Crystal, Symmetry, Functional, Mean atomic volume [Å^3/atom]
BaMg4Se5, R-3m, ML-r2SCAN meta-GGA, 24
LiYHfS4, Imma, ML-r2SCAN meta-GGA, 23